Within ML-DFT (r2SCAN), GaNiIn [Pnma] is found to have an RMS Fermi velocity of 7.09 ×10⁵ m/s.